Estimated by a model fitted to DFT

Within ML-estimated HSE06, Ti_int [+2] in rhombohedral YOF is found to have a hopping barrier for long-range diffusion of 1.72 eV.
Interstitial H immediately neighbouring the Zn interstitial in zincite (ZnO) was studied in ML-HSE06, where its binding energy (positive if they attract) (H_i(+1) + Zn_i(+2) + 2 e⁻ → H_i–Zn_i(+1)) equals -0.23 eV.